# A fitted model's guesses for real and hypothetical materials (not calculations)

crystal & theory & remark & low-frequency dielectric constant \\
\hline
GaTeSe glass (atomic ratio Ga:Te:Se = 44:28:28) & ML-r2SCAN & a learned potential made the glass & 14 \\